C5H5Br2N (Pca21, No. 29)
functional: ML-r²SCAN+rVV10
electron effective mass along the c axis: 3.5 m_e

cerium copper oxide CeCuO3 (Pnma, No. 62)
functional: ML-r2SCAN
electron effective mass along the c axis: 6.1 m_e

barium oxide Ba2O3 (R-3, No. 148)
functional: ML-r2SCAN
electron effective mass along the c axis: 1.47 m_e

Rb3PtO4 (I4/mmm)
functional: ML-r2SCAN
electron effective mass along the c axis: 19.0 m_e

CsSnICl2 (P4/mmm, No. 123)
functional: ML-r²SCAN+rVV10
electron effective mass along the c axis: 0.240 m_e

Rb2Mg3SiAs4 (C222)
functional: ML-r²SCAN+rVV10
electron effective mass along the c axis: 0.50 m_e

Sc2MnAl2Tl3Cl12 (R-3)
functional: ML-r²SCAN+rVV10
electron effective mass along the c axis: 9.3 m_e

Cs2CaClBr3 (Immm, No. 71)
functional: ML-r²SCAN+rVV10
electron effective mass along the c axis: 0.45 m_e

K2Sr2YbEuBr5 (P-1, No. 2)
functional: ML-r²SCAN+rVV10
electron effective mass along the c axis: 0.43 m_e

LaF3 (lanthanum(III) fluoride) (P63/m, No. 176)
functional: ML-r2SCAN
electron effective mass along the c axis: 16.1 m_e

calcium lanthanum palladium oxide CaLa2PdO6 (R3, No. 146)
functional: ML-r2SCAN
electron effective mass along the c axis: 2.44 m_e

calcium bismuth oxide Ca2Bi2O5 (P21/c, No. 14)
functional: ML-r2SCAN
electron effective mass along the c axis: 0.53 m_e

Be2PtO4 (Pbam)
functional: ML-r2SCAN
electron effective mass along the c axis: 0.63 m_e

CsNa2AsS4 (I-42m, No. 121)
functional: ML-r2SCAN
electron effective mass along the c axis: 0.79 m_e

K16Rb24P10Se2S3 (Pmmn, No. 59)
functional: ML-r²SCAN+rVV10
electron effective mass along the c axis: 0.30 m_e

C10H8Cl2CdN2 (Pban, No. 50)
functional: ML-r²SCAN+rVV10
electron effective mass along the c axis: 2.74 m_e